At the ML-HSE06, on the structure from r²SCANh level, Ba2Cu4W2O11 (R3) shows a HSE06 electronic dielectric constant of 4.9.

According to ML-DFT-r2SCAN, HoNb3O6 (P6322) has an electronic contribution to the dielectric constant from r2SCAN of 9.